## Ga₂GeO₅ (Cmcm)
ML-r2SCANh results
clamped-ion dielectric permittivity ε(∞): 3.58

## W₄NbZr (F-43m)
ML-DFT (r2SCAN) results
rigidity modulus: 99 GPa